Estimates, from a fitted model

Columns: ML-estimated volume per atom [Å³]; ML-estimated shear modulus [GPa]; ML-estimated bulk modulus [GPa]
GaHg3H8C7O8 | 12.04 8.8 16.5
Tb4PGa12 | 18.86 48.5 81
NaAg2PSe4 | 24.3 11.4 36.7
CrGaC2N3F5 | 13.95 18.2 23.7
NaLiSnF6 (Pbcn, #60) | 12.75 21.3 35.8
CaBeNiH4 | 9.58 43.5 57
Sr3In(BO3)3 | 12.36 45.0 89
Na2PbO3 (P6_3/mcm, #193) | 13.00 40.3 76
HAu2F8 | 13.74 8.6 14.9
Ce3N4 | 15.66 65 132
CaIn1.5Al0.5SiS6 | 22.7 20.1 41.8
Pr3Na2C3Cl5N6 | 18.21 20.6 48.0
Sr2YNbN6 | 15.32 54 90
C5H6O4NSCl | 11.28 5.9 11.7
Rb3GdNb2O8 | 18.33 24.3 54
K2Nd2Sb2S9 | 26.1 15.3 29.6